These calculated values have been blurred a little, so none is exact.

If approximate DFT-HSE06 is used for Se replacing As or P at the interface of In<sub>0.5</sub>Ga<sub>0.5</sub>P grown on GaAs(001) (1.56·10¹⁴ at./cm²), the resulting energy difference ΔE (P site in the 2nd In<sub>0.5</sub>Ga<sub>0.5</sub>P atomic plane minus main interfacial site) is about -0.04 eV.
Entry for the Ru (10-14) grain boundary (structure 2) with S at interstitial site 3: approximate r²SCAN (VASP, on a learned potential's structure, cutoff ev: 450, mesh ang: 32, semicore: True) GB segregation energy E<sub>seg</sub> per defect = -3.01 eV.
Evaluating the GB segregation energy E<sub>seg</sub> per defect for a Σ13(510) grain boundary in Rh with B in hole 3 and B for its tight atom with approximate LDA (Quantum ESPRESSO, on a learned potential's structure) gives about -1.3 eV.
Using approximate DFT-HSE06, we find that the pairing energy (O<sub>C</sub><sup>×</sup> + H<sub>i</sub>′ -> (O<sub>C</sub>-H<sub>i</sub>)′, positive means attraction) for O on C's site next to interstitial H in 4H-SiC (P63mc) is 0.36 eV.
For W on Mo's site next to interstitial H in 2H-MoS2 (P63/mmc), the pairing energy (neutral pair from neutral constituents, positive means attraction) expected from approximate DFT-HSE06 is about 0.4 eV.
The approximate r²SCAN+rVV10 with HSE06 band edges prediction for the valence-band edge of NbO<sub>2</sub> above that of FeSe<sub>2</sub> of the tetragonal NbO<sub>2</sub>(100)/orthorhombic FeSe<sub>2</sub>(001) heterointerface is about -0.59 eV.
